Machine-learning estimates, not calculations

* zinc blende SiC, Cl–N complex (Cl(C)–N(C)): surrogate DFT-HSE06 (remark: shallow levels aren't counted) E(2+/+) - E_VBM 1.95 eV